Properties predicted by machine learning for materials that may not exist.

formula	space group	theory	birefringence at 589 nm
La3AgSiSe7	P63	ML-r2SCAN shifted to the HSE06 gap	0.06
C9H16B9BiO	P-1	ML-r2SCAN+rVV10 shifted to the HSE06 gap	0.19
Tb2GeB2O8	Pbcn	ML-r2SCAN shifted to the HSE06 gap	0.03
Cs4InBiBr9Cl3	P212121	ML-r2SCAN+rVV10 shifted to the HSE06 gap	0.09
Ag2Te2O5	Ima2	ML-r2SCAN+rVV10 shifted to the HSE06 gap	0.14
Rb2TaIn2I11	I-42m	ML-r2SCAN+rVV10 shifted to the HSE06 gap	0.14
C14H32Cl8Fe2S4O6	P-1	ML-r2SCAN+rVV10 shifted to the HSE06 gap	0.07
Sc6Fe2MoW3O24	P2/c	ML-r2SCAN+U shifted to the HSE06 gap	0.10
orthorhombic perovskite LaCrO3	-	ML-r2SCAN+U shifted to the HSE06 gap	0.022
Dy4Te3Se4	C2/m	ML-r2SCAN+rVV10 shifted to the HSE06 gap	0.7
potassium silver molybdenum fluoride K3Ag2Mo4F23	P21/c	ML-r2SCAN shifted to the HSE06 gap	0.07
Sr6TiZn5WN10	Pc	ML-r2SCAN shifted to the HSE06 gap	0.3